Estimates from a network trained on simulations for materials that may not exist

## CuZn (110)/SrO (110) (rock salt structure)
ML-r²SCAN+rVV10 results
remark: this method failed a lab check
work of interfacial separation per unit area: 1.4 J m⁻²

## Fe (110)/KBr (001) (rock salt structure)
ML-r²SCAN+rVV10 results
remark: this method failed a lab check
work of interfacial separation per unit area: 0.5 J m⁻²

## W (110)/SiC (11−20) (4H structure)
ML-r²SCAN+rVV10 results
remark: this method failed a lab check
work of interfacial separation per unit area: 4.0 J m⁻²

## Ru(0001) on Al-ended Ti3AlC2(0001) (312 MAX structure)
ML-r²SCAN+rVV10 results
remark: this method failed a lab check
work of interfacial separation per unit area: 4.6 J m⁻²

## Ni (111)/Ti-terminated TiB2 (0001) (aluminium diboride structure)
ML-r²SCAN+rVV10 results
remark: this method failed a lab check
work of interfacial separation per unit area: 5.6 J m⁻²

## NiAl (110)/LaPO4 (001) (monazite structure)
ML-r²SCAN+rVV10 results
remark: this method failed a lab check
work of interfacial separation per unit area: 0.7 J m⁻²

## Na(110) on TaC(110) (rock salt structure)
ML-r²SCAN+rVV10 results
remark: this method failed a lab check
work of interfacial separation per unit area: 1.9 J m⁻²

## Zr (0001)/Sc-terminated ScB2 (0001) (aluminium diboride structure)
ML-r²SCAN+rVV10 results
remark: this method failed a lab check
work of interfacial separation per unit area: 3.3 J m⁻²

## NiAl (110)/O-terminated PtCoO2 (0001) (delafossite structure)
ML-r²SCAN+rVV10 results
remark: this method failed a lab check
work of interfacial separation per unit area: 3.3 J m⁻²

## Ga (010)/LiYF4 (112) (scheelite structure)
ML-r²SCAN+rVV10 results
remark: this method failed a lab check
work of interfacial separation per unit area: 0.3 J m⁻²

## CuPd(110) on BeAl2O4(101) (olivine structure)
ML-r²SCAN+rVV10 results
remark: this method failed a lab check
work of interfacial separation per unit area: 1.3 J m⁻²

## AgMg(110) on HfSi2(111) (C49 structure)
ML-r²SCAN+rVV10 results
remark: this method failed a lab check
work of interfacial separation per unit area: 1.8 J m⁻²

## Na (110)/ZrO2 (111) (baddeleyite structure)
ML-r²SCAN+rVV10 results
remark: this method failed a lab check
work of interfacial separation per unit area: 0.6 J m⁻²

## Ni(111) on TaC(001) (rock salt structure)
ML-r²SCAN+rVV10 results
remark: this method failed a lab check
work of interfacial separation per unit area: 3.4 J m⁻²

## Y (0001)/LiCl (001) (rock salt structure)
ML-r²SCAN+rVV10 results
remark: this method failed a lab check
work of interfacial separation per unit area: 0.5 J m⁻²

## RuAl (110)/ZnF2 (110) (rutile structure)
ML-r²SCAN+rVV10 results
remark: this method failed a lab check
work of interfacial separation per unit area: 0.8 J m⁻²